A fitted model's guesses for possibly hypothetical materials (not simulated directly)

ML-r²SCAN+rVV10 run on α-V₂C(111)/cubic zinc gallate (100) interface (remark: this method failed a lab check) finished: work of separation = 3.93 J/m²